{"compound": "tetragonal AlLi2S4Sc", "space_group": "#121", "method": "ML-r2SCAN meta-GGA", "bulk modulus B0 [GPa]": 48.5}
{"compound": "cubic CuGeZr4", "space_group": "#218", "method": "ML-r²SCAN+rVV10", "bulk modulus B0 [GPa]": 120}
{"compound": "tetragonal C2Ga3Ge2Ti3Y2", "space_group": "#82", "method": "ML-r2SCAN meta-GGA", "bulk modulus B0 [GPa]": 113}
{"compound": "trigonal C3TiW2", "space_group": "#164", "method": "ML-r2SCAN meta-GGA", "bulk modulus B0 [GPa]": 353}
{"compound": "monoclinic Ca2H6O6Zn", "space_group": "#14", "method": "ML-r²SCAN+U", "bulk modulus B0 [GPa]": 61}
{"compound": "Ca2AlN2", "space_group": "C2/m", "method": "ML-r2SCAN meta-GGA", "bulk modulus B0 [GPa]": 80}
{"compound": "tetragonal CrIn2ScTe4", "space_group": "#123", "method": "ML-r2SCAN meta-GGA", "bulk modulus B0 [GPa]": 46.9}
{"compound": "HgFe(SeCN)4", "space_group": "I-4", "method": "ML-r2SCAN meta-GGA", "bulk modulus B0 [GPa]": 8.6}
{"compound": "cubic CuMnNi6Pd6Zn4", "space_group": "#195", "method": "ML-r2SCAN meta-GGA", "bulk modulus B0 [GPa]": 172}
{"compound": "trigonal In4N5Y", "space_group": "#156", "method": "ML-r2SCAN meta-GGA", "bulk modulus B0 [GPa]": 138}
{"compound": "CsRh4Pd3", "space_group": "P4/mmm", "method": "ML-r²SCAN+rVV10", "bulk modulus B0 [GPa]": 72}
{"compound": "Ni2Ir13", "space_group": "P-1", "method": "ML-r2SCAN meta-GGA", "bulk modulus B0 [GPa]": 343}
{"compound": "tetragonal Cu9Mg2NiO4S8", "space_group": "#123", "method": "ML-r²SCAN+U", "bulk modulus B0 [GPa]": 97}
{"compound": "tetragonal Fe2O13Sr5Ti2", "space_group": "#107", "method": "ML-r²SCAN+U", "bulk modulus B0 [GPa]": 152}
{"compound": "orthorhombic In7La3Sn3Sr6Zn3", "space_group": "#38", "method": "ML-r2SCAN meta-GGA", "bulk modulus B0 [GPa]": 43.1}
{"compound": "monoclinic Ge7La14Na2Se8", "space_group": "#12", "method": "ML-r2SCAN meta-GGA", "bulk modulus B0 [GPa]": 55}